At the ML-r²SCAN+rVV10 with HSE06 band edges level, F-43m BN (110) deposited on P2<sub>1</sub>/c XeF<sub>4</sub> (10-2) shows a VBO (BN relative to XeF<sub>4</sub>) of 0.8 eV.

According to ML-r²SCAN+rVV10 with HSE06 band edges, Immm LiC (112) deposited on Fm-3m NaF (100) has a VBO (LiC relative to NaF) of 2.9 eV.

At the ML-r²SCAN+rVV10 with HSE06 band edges level, Fd-3m Ag2MoO4(110) on P43212 ZnP2(001), fit 2 shows a VBO (Ag<sub>2</sub>MoO<sub>4</sub> relative to ZnP<sub>2</sub>) of -0.9 eV.

At the ML-r²SCAN+rVV10 with HSE06 band edges level, R-3m Bi<sub>2</sub>Se<sub>3</sub> (0001) deposited on I4/mmm Rb<sub>2</sub>HgO<sub>2</sub> (101) shows a VBO (Bi<sub>2</sub>Se<sub>3</sub> relative to Rb<sub>2</sub>HgO<sub>2</sub>) of -0.5 eV.

According to ML-r²SCAN+rVV10 with HSE06 band edges, P6<sub>3</sub>/mmc WS<sub>2</sub> (0001) deposited on R-3 MgTiO<sub>3</sub> (01-12) has a VBO (WS<sub>2</sub> relative to MgTiO<sub>3</sub>) of 2.1 eV.

At the ML-r²SCAN+rVV10 with HSE06 band edges level, F-43m SiC (110) deposited on P-4m2 AlInP<sub>2</sub> (112) [zincblende (110)] shows a VBO (SiC relative to AlInP<sub>2</sub>) of -0.6 eV.

At the ML-r²SCAN+rVV10 with HSE06 band edges level, Immm Na2PtO2(001) on R3m BaTiO3(11-20) shows a VBO (Na<sub>2</sub>PtO<sub>2</sub> relative to BaTiO<sub>3</sub>) of 2.3 eV.

At the ML-r²SCAN+rVV10 with HSE06 band edges level, Cmc2<sub>1</sub> HfGeTe<sub>4</sub> (010) deposited on Fm-3m CeO<sub>2</sub> (110) shows a VBO (HfGeTe<sub>4</sub> relative to CeO<sub>2</sub>) of 1.9 eV.

According to ML-r²SCAN+rVV10 with HSE06 band edges, I41/a CaWO4(001) on P63/mmc BN(0001) has a VBO (CaWO<sub>4</sub> relative to BN) of -1.9 eV.

At the ML-r²SCAN+rVV10 with HSE06 band edges level, F-43m ScPdSb (110) deposited on P-3m1 SnS<sub>2</sub> (0001) shows a VBO (ScPdSb relative to SnS<sub>2</sub>) of 2.0 eV.

According to ML-r²SCAN+rVV10 with HSE06 band edges, P-3m1 TiS<sub>2</sub> (0001) deposited on P4<sub>2</sub>/mnm SnO<sub>2</sub> (110) has a VBO (TiS<sub>2</sub> relative to SnO<sub>2</sub>) of 2.7 eV.

At the ML-r²SCAN+rVV10 with HSE06 band edges level, Fm-3m KH(110) on Fd-3m Ge(100) shows a VBO (KH relative to Ge) of -3.2 eV.

At the ML-r²SCAN+rVV10 with HSE06 band edges level, Pm-3m BaZrO<sub>3</sub> (100) deposited on Pnma YF<sub>3</sub> (010) shows a VBO (BaZrO<sub>3</sub> relative to YF<sub>3</sub>) of 3.7 eV.

According to ML-r²SCAN+rVV10 with HSE06 band edges, P3<sub>1</sub>21 Se (10-10) deposited on Fm-3m CaO (100) has a VBO (Se relative to CaO) of 0.8 eV.

According to ML-r²SCAN+rVV10 with HSE06 band edges, F-43m BeSe (110) deposited on Fd-3m Si (110), coincidence cell 4 has a VBO (BeSe relative to Si) of -1.4 eV.

According to ML-r²SCAN+rVV10 with HSE06 band edges, Fm-3m SrO(100) on I-42d CuInSe2(110) has a VBO (SrO relative to CuInSe<sub>2</sub>) of -1.5 eV.